Estimates from a network trained on simulations for possibly hypothetical materials (not calculations):

[ML-r²SCAN] cubic Li4Cr3TaS8 [F-43m]: cell volume per atom = 16.3 Å3/atom
[ML-r²SCAN+rVV10] orthorhombic Rb2SnTe3 [Pbca]: cell volume per atom = 41.5 Å3/atom
[ML-r²SCAN+rVV10] orthorhombic C18H14N2O5 [Cmc2_1]: cell volume per atom = 9.44 Å3/atom
[ML-MS2] trigonal BaSrBe8Ga6 [P3m1]: cell volume per atom = 15.6 Å3/atom
[ML-r²SCAN] tetragonal Zn2FeAg9Pt6 [P4/nmm]: cell volume per atom = 15.9 Å3/atom
[ML-r²SCAN+U] Bi2CuCoO6 [P1]: cell volume per atom = 12.3 Å3/atom
[ML-r²SCAN+rVV10] monoclinic V(IrO4)F [C2/c]: cell volume per atom = 12.3 Å3/atom
[ML-r²SCAN] monoclinic Zr2Ir3Ga2 [C2/m]: cell volume per atom = 17.1 Å3/atom